Approximate values from a learned model for materials that may not exist (not first-principles results).

At the ML-DFT-r2SCAN level, Ga15In15Pt2 (#123) shows a minimum plasma energy ħω_p of 4.8 eV.
At the ML-DFT-r2SCAN level, CHf4Mg2N (#164) shows a minimum plasma energy ħω_p of 2.2 eV.
At the ML-DFT-r2SCAN level, Ir3NiPd4 (I4/mmm) shows a minimum plasma energy ħω_p of 4.0 eV.
At the ML-DFT-r2SCAN level, GaMg3Pd2 (#123) shows a minimum plasma energy ħω_p of 6.4 eV.
According to ML-DFT-r2SCAN, Al4InIrPd2 (#166) has a minimum plasma energy ħω_p of 4.3 eV.
According to ML-DFT-r2SCAN, La2PtSe (#63) has a minimum plasma energy ħω_p of 1.6 eV.
According to ML-DFT-r2SCAN, La4TaSi8Sn6Ru (I-4m2) has a minimum plasma energy ħω_p of 1.8 eV.
At the ML-DFT-r2SCAN level, MnCu5Au4 (I4/mmm) shows a minimum plasma energy ħω_p of 6.3 eV.
At the ML-DFT-r2SCAN level, Ga3K8La3 (#12) shows a minimum plasma energy ħω_p of 0.7 eV.
According to ML-DFT-r2SCAN, Al4BW2Y12Zn2 (#71) has a minimum plasma energy ħω_p of 1.3 eV.
According to ML-DFT-r2SCAN, Ca12In3Sn (#123) has a minimum plasma energy ħω_p of 2.1 eV.
According to ML-DFT-r2SCAN, AsC2Te3Y6 (#12) has a minimum plasma energy ħω_p of 2.1 eV.